Neural-network predictions for known or invented materials (not simulated directly):

ML-DFT (r2SCAN) run on Zr5Ti4C6N9 (Pmn21) finished: modulus of rigidity = 127 GPa
an ML model of the study of adsorption in HSE06+D4 (starting from r2SCAN's structures) run on D03 FeCo3, (111) surface finished: HSE06-D4 E_ad of H = -0.71 eV
ML-DFT (r2SCAN) run on RbSc2S3 (P-3m1), (11-22) surface finished: workfunction = 2.36 eV
ML-DFT (r2SCAN) run on Cd3Bi in contact with a-Al2O3 (remark: a learned potential made the glass) finished: unrelaxed work of separation = 0.45 J/m2
ML-r2SCAN+rVV10 with HSE06 band edges run on titanium(0001) contact on praseodymium oxytelluride (101), lattice match 2 (remark: this method failed a lab check; 4f levels left out) finished: electron Schottky barrier = 0.27 eV
ML-DFT (r2SCAN) run on LaPtGa2 (Cmcm), (110) surface finished: surface energy γ = 1.09 J/m2
ML-r2SCAN+rVV10 with HSE06 band edges run on film of lutetium tantalate (11-1) on zinc tin phosphide (110) finished: valence-band edge of LuTaO4 above that of ZnSnP2 = -3.22 eV
ML-r2SCAN+rVV10 run on amorphous HfO2-TiO2-Nb2O5 (molar ratio 57.9:36.8:5.3) (remark: a learned potential made the glass) finished: Young modulus = 133 GPa
ML-r2SCAN+rVV10 run on SrGeSe3 (C2/m), (11-1) surface, from the bulk band edges finished: E_vac − E_VBM = 5.63 eV
ML-hybrid DFT (HSE06) run on Ca4La2Sn3O13 (P-1) finished: high-frequency dielectric constant ε_∞ = 3.75
ML-DFT (r2SCAN) run on amorphous Co42Si26Zr13B19 (remark: a learned potential made the glass) finished: formation energy per atom = -0.33 eV atom⁻¹
ML-RPBE run on HfAl3Si (P42/nmc), (103) surface finished: ΔE_O (RPBE) = -1.79 eV
ML-DFT (r2SCAN) run on amorphous Fe56Ni24B13Ta7 (remark: a learned potential made the glass) finished: gravimetric density = 8.82 g/cc
ML-DFT (r2SCAN) run on Ni3Ir in contact with a-HfSiO4, with 7 interfacial O atoms per nm² (remark: a learned potential made the glass) finished: unrelaxed work of separation = 1.32 J/m2
ML-r2SCAN+rVV10 with HSE06 band edges run on Fm-3m VN(100) on I41/amd YPO4(100), fit 2 (remark: this method failed a lab check) finished: electron Schottky barrier = 3.08 eV
ML-DFT (r2SCAN) run on CdZnS2 (I-42d), (101) surface, from the bulk band edges finished: E_vac − E_VBM = 6.42 eV
ML-r2SCAN+rVV10 run on amorphous B2O3-K2O-SiO2-Al2O3 (molar ratio 44.7:23.7:24.6:7) (remark: a learned potential made the glass) finished: gravimetric density = 2.13 g/cc
ML-r2SCAN+rVV10 run on strontium peroxide (001)/Y3Ge4(001) (remark: this method failed a lab check) finished: work per unit area to separate the interface into two free surfaces = 4.69 J/m2
ML-r2SCAN+rVV10 run on AgTe2Se3 (I4/mmm) finished: predicted energy gap = 0.00 eV
ML-DFT (r2SCAN) run on Y3Pd (Cmcm) finished: ω_p = 2.07 eV
ML-r2SCAN+rVV10 run on KGdMnSe3 (Cmcm) finished: predicted energy gap = 2.01 eV
ML-r2SCANh run on CaTi2SnO6 (Cmc21) finished: static relative permittivity = 26.0
ML-r2SCAN with HSE06 band edges run on ScNbO4 (P2/c), O self-interstitial (remark: further charges may be stable) finished: E(0/+) - E_VBM = 1.23 eV
ML-DFT (r2SCAN) run on ThTa3AsIr3Rh2 (I4/mmm) finished: orientation-averaged linear expansion coefficient α(300 K) = 7.4 ×10⁻⁶ K⁻¹